ML estimates for known or invented materials

zinc gallium titanium oxide ZnGa2TiO6 in P2_1/c, monoclinic, oxygen vacancy diffusion, ion charge: -2, path: the easiest by ML-HSE06 on a learned potential's paths => E_mig 0.86 eV
Cu6TaVSe8 in P-4m2, V migration by the vacancy mechanism, charge: 3, path: the easiest by ML-HSE06 on a learned potential's paths => E_mig 1.85 eV